* ZnSbTe₂F in #129: ML-hybrid DFT (HSE06) bandgap calculated with spin–orbit coupling (SOC) 0.0 eV
* Rb₃Sr₂PaS₆ in #12: ML-hybrid DFT (HSE06) bandgap calculated with spin–orbit coupling (SOC) 3.3 eV